{"formula": "tetragonal ordered In0.75Al0.25Sb", "sg": "I-42m", "xc": "ML-r2SCAN", "electronic permittivity by r2SCAN": 13.4}
{"formula": "(102)-oriented tetragonal SnSrAs2 surface", "sg": "I-42d", "xc": "ML-r2SCAN", "surface energy [J/m2]": 0.51}
{"formula": "Pt3GaGe5", "sg": "P3m1", "xc": "ML-r2SCAN", "bulk modulus [GPa]": 126}
{"formula": "AgFe deposited on a-HfO2, interfacial oxygen 2 nm⁻²", "xc": "ML-r2SCAN", "remark": "a learned potential made the glass", "unrelaxed work of separation [J/m²]": 1.60}
{"formula": "monoclinic AlAg2Y8", "sg": "C2/m", "xc": "ML-r2SCAN", "plasma frequency [eV]": 1.76}
{"formula": "monoclinic SnY4Sb2Se", "sg": "P2/m", "xc": "ML-r2SCAN+rVV10", "plasma frequency [eV]": 2.21}
{"formula": "EuBi2", "sg": "C2/m", "xc": "ML-r2SCAN+rVV10", "formation energy [eV/atom]": -0.69}
{"formula": "P21/m ZrSe3(001) on Fm-3m BaF2(110)", "xc": "ML-r2SCAN+rVV10 with HSE06 band edges", "valence offset (film less substrate) [eV]": 2.63}
{"formula": "orthorhombic PdReCo2Ta4", "sg": "Immm", "xc": "ML-r2SCAN", "plasma frequency [eV]": 3.44}
{"formula": "monoclinic TiMgBaO4", "sg": "P2_1", "case": "neutral titanium vacancy, Ti-rich", "xc": "ML-r2SCAN", "formation energy [eV]": 13.72}
{"formula": "hexagonal Li5MnGe3", "sg": "P6_3/mcm", "xc": "ML-r2SCAN", "bulk modulus [GPa]": 44.7}
{"formula": "monoclinic SnPd2Ca2", "sg": "C2/c", "xc": "ML-r2SCAN", "resistivity at 300 K [μΩ cm]": 33.9}